- cubic intermetallic ScNi7 in Fm-3m: ML-r2SCAN rms band velocity at the Fermi level 2.72 ×10⁵ m/s
- tetragonal HfRh5S (hafnium rhodium sulfide) in P4/mmm: ML-r2SCAN rms band velocity at the Fermi level 4.68 ×10⁵ m/s
- hexagonal intermetallic Hf3Pd3GaSn2 in P-62m: ML-r2SCAN rms band velocity at the Fermi level 3.31 ×10⁵ m/s
- tetragonal Sr2Ag3CuAs4 (strontium silver copper arsenide) in P-4m2: ML-r2SCAN rms band velocity at the Fermi level 6.92 ×10⁵ m/s
- In8GaSn5 in I-4: ML-r2SCAN rms band velocity at the Fermi level 7.08 ×10⁵ m/s
- monoclinic Cu6Ni9Sn3Se12S4 in C2/m: ML-r2SCAN rms band velocity at the Fermi level 2.06 ×10⁵ m/s
- Sc2Rh3Sb in Cmmm: ML-r2SCAN rms band velocity at the Fermi level 3.84 ×10⁵ m/s
- orthorhombic intermetallic Ba3Mg3Al8 in Immm: ML-r2SCAN rms band velocity at the Fermi level 5.21 ×10⁵ m/s
- rhombohedral Mn3Sb(PO4)6 in R3: ML-r2SCAN+U rms band velocity at the Fermi level 0.568 ×10⁵ m/s
- tetragonal intermetallic Ga8Mn in I4/mmm: ML-r2SCAN rms band velocity at the Fermi level 9.1 ×10⁵ m/s
- monoclinic Sr5Dy5InGe5B in P2_1: ML-r2SCAN rms band velocity at the Fermi level 2.19 ×10⁵ m/s
- hexagonal intermetallic Zr6PtAl2 in P-62m: ML-r2SCAN rms band velocity at the Fermi level 3.35 ×10⁵ m/s
- Sc8UTiInSnIr4 in Fm-3m: ML-r2SCAN rms band velocity at the Fermi level 2.45 ×10⁵ m/s
- orthorhombic intermetallic TaCo2Ti2 in Cmcm: ML-r2SCAN rms band velocity at the Fermi level 2.77 ×10⁵ m/s
- tetragonal intermetallic V3Pt2 in I4/mmm: ML-r2SCAN rms band velocity at the Fermi level 3.16 ×10⁵ m/s
- monoclinic intermetallic ReCu5 in C2/m: ML-r2SCAN rms band velocity at the Fermi level 5.05 ×10⁵ m/s